Approximate values from a learned model for materials that may not exist (not calculations)

When triclinic Mo16Ni8O55Se in P1 is calculated with ML-HSE06, the predicted energy band gap is 2.75 eV. When TaH15C19SO in P-1 is calculated with ML-r²SCAN+rVV10, the hole eff. mass is 7.9 m_e. When trigonal PuLiKCl6 in P-31c (temp. 300 K) is calculated with ML-r²SCAN+U+rVV10, the lattice thermal conductivity without isotope scattering is 0.77 W/(m K). When rhombohedral Pt9SnZrY in R-3m is calculated with ML-r2SCAN, the E_form is -0.82 eV/atom. When monoclinic In8Sr9O7N12 in Pm is calculated with ML-r²SCAN+rVV10, the B0 is 91 GPa. We ran ML-r²SCAN with HSE06's shift on amorphous In0.1Te0.43Se0.47 (remark: a learned potential made the glass; this method failed a lab check) and found that its predicted Tauc gap is 0.73 eV. When Ba2SrIrO6 in C2 is calculated with ML-HSE06, the ε(0) is 18.8. When Hf(0001) in contact with Ni2Si(101) is calculated with ML-r²SCAN+rVV10 (remark: this method failed a lab check), the W_sep is 4.56 J/m².